crystalline HfWN2 in contact with a-HfO2, with 2 O/nm² at the interface / ML-r2SCAN meta-GGA (remark: a learned potential made the glass; this method failed a lab check) / effective work function 4.05 eV
orthorhombic Ba3Ni2O5 [P222_1], (010)-oriented surface / ML-r²SCAN+U / ionization energy 2.80 eV
Ag4Sb2S7 [C2/c] / ML-r2SCAN meta-GGA / low-frequency dielectric constant 13.1
cubic YLu8Ga30Ni6 [P-43m] / ML-r2SCAN meta-GGA / formation energy -0.53 eV per atom
Sr15MnO4F24 [Cm] / ML-PBE0 / predicted electronic band gap 5.18 eV
monoclinic Ba3La4Te8 [C2/m] / ML-r²SCAN+rVV10 / compression modulus 39.6 GPa
crystalline Mo in contact with a-ZrO2 / ML-r2SCAN meta-GGA (remark: a learned potential made the glass) / unrelaxed W_ad 2.42 J/m²
amorphous Al48Ta39Ir13 oxide / ML-r²SCAN+rVV10 (remark: a learned potential made the glass) / density ρ 6.10 g cm⁻³
ErSb (100) [Fm-3m] on a Ca2ZnN2 (001) [I4/mmm] substrate / ML-r²SCAN+rVV10 (remark: this method failed a lab check) / ideal work of separation 0.80 J/m²
Ag (001) in contact with quartz-structured GeO2 (0001) / ML-r²SCAN+rVV10 (remark: this method failed a lab check) / ideal work of separation 0.45 J/m²
cubic Zn16Ni2Ag3 [Im-3m], (111)-oriented surface / ML-r2SCAN meta-GGA / workfunction 4.32 eV
orthorhombic BaBe2P7 [Pmm2] / ML-HSE06 hybrid DFT / predicted electronic band gap 0.10 eV
Ta4Ir5Ga [Pmmm] / ML-r2SCAN meta-GGA / predicted electronic band gap 0.00 eV
Si0.67Al0.33O1.45N0.26 glass / ML-r²SCAN with HSE06's shift (remark: a learned potential made the glass; this method failed a lab check) / predicted Tauc gap 5.97 eV
Se63Sb28Ge9 glass / ML-r²SCAN with HSE06's shift (remark: a learned potential made the glass; this method failed a lab check) / predicted Tauc gap 1.55 eV
Zr2InN (0001) [P6_3/mmc]/Al2O3 (11-23) [R-3c] / ML-r²SCAN+rVV10 with HSE06 band edges (remark: this method failed a lab check) / electron barrier height 3.46 eV
Ca2TeO5 [C2/c], at 300 K / ML-r2SCAN meta-GGA / lattice thermal conductivity without isotope scattering 5.4 W m⁻¹ K⁻¹
monoclinic CsW(PO4)2 [C2/m] / ML-r²SCAN+U (remark: without LO-TO splitting) / top zone-centre optical mode 1259 1/cm
monoclinic Tb4N2Te3 [C2/m], neutral nitrogen-site vacancy, N-rich chemical potentials / ML-r2SCAN meta-GGA / formation energy 3.56 eV
orthorhombic Sr2MgTa2N6 [P2_12_12_1], (110)-oriented surface / ML-r2SCAN meta-GGA / ionization energy 3.63 eV
rhombohedral CaCd2As2 [R-3m], cadmium-site vacancy / ML-HSE06 hybrid DFT (remark: further charges may be stable) / charge-state transition level (-/0) referenced to the VBM 0.00 eV
Si52As25Sc23 glass / ML-r2SCAN meta-GGA (remark: a learned potential made the glass) / low-frequency dielectric constant 16.7
orthorhombic C12H12ErNaO12 [C222_1] / ML-r²SCAN+rVV10 (remark: 4f levels left out) / predicted electronic band gap 3.14 eV
monoclinic PbNb8O21 [P2/c] / ML-r²SCANh / low-frequency dielectric constant 49.1
rhombohedral Mg3TeO6 [R-3], substitutional aluminum on the magnesium site, optimal growth conditions for forming the defect / ML-r²SCAN with HSE06 band edges (remark: further charges may be stable) / midgap formation energy 0.51 eV
monoclinic Na2MgMnO4 [P2/m] / ML-r²SCAN+U / m_h 2.85 m0
orthorhombic Cu2BiSiS4 [Pmn2_1], vacancy-mediated copper self-diffusion, ion charge: 1, path: the easiest / ML-r²SCAN on a learned potential's paths / diffusion energy barrier 0.68 eV
tetragonal Ba2Ca2Sb2O [I4/mmm] / ML-HSE06 hybrid DFT / electronic dielectric constant 7.69
orthorhombic CoVO3 [Cmcm] / ML-r²SCAN+U and HSE06 / low-frequency dielectric constant 9.8
tetragonal Pd7AuSe2 [P4/mbm] / ML-r2SCAN meta-GGA / compression modulus 146 GPa
monoclinic AlIr(OH)6 [P2_1], H–O exchange defect, charge: 0 / ML-r2SCAN meta-GGA / swap energy ΔE_swap for two nearby atoms 3.89 eV
B2O3-TeO2 glass (molar ratio 65.3:34.7) / ML-r²SCAN+rVV10 (remark: a learned potential made the glass) / formation energy -2.16 eV per atom